Properties predicted by machine learning for materials that may not exist (not simulated directly)

ML-r2SCAN+rVV10 run on Ca5H9N2O8Y (C2221, No. 20) (remark: without LO-TO splitting) finished: highest-frequency Γ mode without LO–TO splitting = 3732 1/cm
ML-DFT (r2SCAN) run on SrGe2O5 (Pnma) (remark: without LO-TO splitting) finished: highest-frequency Γ mode without LO–TO splitting = 916 1/cm
ML-r2SCAN+rVV10 run on ZnGa2Te3Se (P1, No. 1) (remark: without LO-TO splitting) finished: highest-frequency Γ mode without LO–TO splitting = 235 1/cm
ML-DFT (r2SCAN) run on Sr2Nb3Pd3O10 (Pnnm, No. 58) (remark: without LO-TO splitting) finished: highest-frequency Γ mode without LO–TO splitting = 797 1/cm
ML-DFT (r2SCAN) run on La3Ga2CrO9 (C2, No. 5) (remark: without LO-TO splitting) finished: highest-frequency Γ mode without LO–TO splitting = 741 1/cm
ML-HSEsol run on CdAl2GeN4 (Amm2, No. 38) (remark: without LO-TO splitting) finished: highest-frequency Γ mode without LO–TO splitting = 826 1/cm
ML-DFT (r2SCAN) run on Y2Cu2O5 (Pbcm, No. 57) (remark: without LO-TO splitting) finished: highest-frequency Γ mode without LO–TO splitting = 651 1/cm
ML-DFT (r2SCAN) run on Al2As2O7F2 (P1, No. 1) (remark: without LO-TO splitting) finished: highest-frequency Γ mode without LO–TO splitting = 971 1/cm
ML-DFT (r2SCAN) run on HgSi2O5 (P21/c, No. 14) (remark: without LO-TO splitting) finished: highest-frequency Γ mode without LO–TO splitting = 1171 1/cm
ML-DFT (r2SCAN) run on BaZn2Cu5Ge6O20 (P3m1, No. 156) (remark: without LO-TO splitting) finished: highest-frequency Γ mode without LO–TO splitting = 817 1/cm
ML-DFT (r2SCAN) run on Na2NiTiO4 (P-1) (remark: without LO-TO splitting) finished: highest-frequency Γ mode without LO–TO splitting = 647 1/cm
ML-r2SCANh run on MnGa2Se3S (P1, No. 1) (remark: without LO-TO splitting) finished: highest-frequency Γ mode without LO–TO splitting = 324 1/cm
ML-DFT (r2SCAN) run on MgIr2Se4 (Fd-3m, No. 227) (remark: without LO-TO splitting) finished: highest-frequency Γ mode without LO–TO splitting = 284 1/cm
ML-r2SCAN+rVV10 run on Al2In3GaSe9 (P-1, No. 2) (remark: without LO-TO splitting) finished: highest-frequency Γ mode without LO–TO splitting = 408 1/cm
ML-DFT (r2SCAN) run on La(SeO4)(OH) (P21/c, No. 14) (remark: without LO-TO splitting) finished: highest-frequency Γ mode without LO–TO splitting = 3744 1/cm
ML-DFT (r2SCAN) run on SrCrSi4N7 (Pmm2, No. 25) (remark: without LO-TO splitting) finished: highest-frequency Γ mode without LO–TO splitting = 1105 1/cm
ML-DFT (r2SCAN) run on AsPO5 (P212121) (remark: without LO-TO splitting) finished: highest-frequency Γ mode without LO–TO splitting = 1172 1/cm
ML-DFT (r2SCAN) run on LiBaN2 (Amm2) (remark: without LO-TO splitting) finished: highest-frequency Γ mode without LO–TO splitting = 1639 1/cm
ML-DFT (r2SCAN) run on Ni3ZnO4 (P-1, No. 2) (remark: without LO-TO splitting) finished: highest-frequency Γ mode without LO–TO splitting = 529 1/cm
ML-PBEsol+U run on SrCoSbO5 (C2/c, No. 15) (remark: without LO-TO splitting) finished: highest-frequency Γ mode without LO–TO splitting = 785 1/cm
ML-r2SCAN+rVV10 run on Cs4CdBi2 (R-3m, No. 166) (remark: without LO-TO splitting) finished: highest-frequency Γ mode without LO–TO splitting = 185 1/cm
ML-r2SCANh run on Ge2TiO6 (Pca21, No. 29) (remark: without LO-TO splitting) finished: highest-frequency Γ mode without LO–TO splitting = 960 1/cm
ML-DFT (r2SCAN) run on Ca2Pt3O8 (C2/m) (remark: without LO-TO splitting) finished: highest-frequency Γ mode without LO–TO splitting = 643 1/cm
ML-DFT (r2SCAN) run on NbCuIn (F-43m, No. 216) (remark: without LO-TO splitting) finished: highest-frequency Γ mode without LO–TO splitting = 210 1/cm
ML-r2SCAN+rVV10 run on MnSiSe4 (P2/m, No. 10) (remark: without LO-TO splitting) finished: highest-frequency Γ mode without LO–TO splitting = 383 1/cm
ML-DFT (r2SCAN) run on NaPtGa2 (R3m) (remark: without LO-TO splitting) finished: highest-frequency Γ mode without LO–TO splitting = 224 1/cm
ML-r2SCAN+rVV10 run on BaNaSb (C2/m, No. 12) (remark: without LO-TO splitting) finished: highest-frequency Γ mode without LO–TO splitting = 164 1/cm
ML-r2SCAN+U run on mullite-type LaMn2O5 (remark: without LO-TO splitting) finished: highest-frequency Γ mode without LO–TO splitting = 682 1/cm
ML-DFT (r2SCAN) run on Y2MnCo2SiSn2Mo2 (C2/c) (remark: without LO-TO splitting) finished: highest-frequency Γ mode without LO–TO splitting = 365 1/cm
ML-DFT (r2SCAN) run on Sc3FeTe6 (Cmc21, No. 36) (remark: without LO-TO splitting) finished: highest-frequency Γ mode without LO–TO splitting = 250 1/cm
ML-DFT (r2SCAN) run on CdZn2P2 (P-1) (remark: without LO-TO splitting) finished: highest-frequency Γ mode without LO–TO splitting = 329 1/cm
ML-r2SCAN+rVV10 run on Zr3Cu6Ge2Te10 (P31m, No. 157) (remark: without LO-TO splitting) finished: highest-frequency Γ mode without LO–TO splitting = 229 1/cm